Estimated by a model fitted to DFT

estimated r²SCAN+rVV10 predicts that NdGa$_2$(0001) on top of KAuO$_2$(001) (remark: this method failed a lab check: work of separation) has a work of separation of 0.5 J/m².
estimated r²SCAN+rVV10 predicts that Fm-3m YP(100) on Fm-3m Ar(110) (remark: this method failed a lab check: work of separation) has a work of separation of 0.1 J/m².
estimated r²SCAN+rVV10 gives ScPt$_3$(110) on top of In(001) a work of separation of 3.5 J/m².
estimated r²SCAN+rVV10 predicts that PtSb(10$\bar{1}$0) on top of Ta$_2$Se$_3$(10$\bar{1}$) has a work of separation of 0.5 J/m².
estimated r²SCAN+rVV10 gives CuAl$_2$(110) on top of BaPd(010) a work of separation of 1.5 J/m².
estimated r²SCAN+rVV10 predicts that PtSn(10$\bar{1}$0) on top of Sr$_2$Sn(100) (remark: this method failed a lab check: work of separation) has a work of separation of 1.6 J/m².
estimated r²SCAN+rVV10 predicts that TaO$_2$(110) on top of BaSiO$_3$(001) (remark: this method failed a lab check: work of separation) has a work of separation of 0.9 J/m².
estimated r²SCAN+rVV10 gives an Al$_3$Sc(111) coating on Hf-terminated HfB$_2$(0001) (aluminium diboride type) (remark: this method has passed no lab check, and failed one on pairs that react) a work of separation of 3.6 J/m².
estimated r²SCAN+rVV10 gives I4/mmm Mn3Ga(001) on Cmce Ba2PdF6(100) (remark: this method failed a lab check: work of separation) a work of separation of 1.3 J/m².
estimated r²SCAN+rVV10 gives Mo$_3$Ga(100) on top of Cu$_{15}$Si$_4$(100) a work of separation of 4.3 J/m².
estimated r²SCAN+rVV10 gives Co$_2$FeSi(110) on top of NaCl(110) (remark: this method failed a lab check: work of separation) a work of separation of 0.8 J/m².
estimated r²SCAN+rVV10 predicts that Cu(110) on top of cubic C(111) (remark: this method failed a lab check: work of separation) has a work of separation of 3.4 J/m².
estimated r²SCAN+rVV10 predicts that In(001) on top of Ti$_2$GaC(10$\bar{1}$0) has a work of separation of 1.7 J/m².
estimated r²SCAN+rVV10 predicts that AlSb(111)B on top of cubic GeTe(111) has a work of separation of 0.9 J/m².
estimated r²SCAN+rVV10 gives NbIr$_3$(110) on top of KI(110) (remark: this method failed a lab check: work of separation) a work of separation of 1 J/m².
estimated r²SCAN+rVV10 gives F-43m BeTe(110) on F-43m CuBr(110) a work of separation of 0.8 J/m².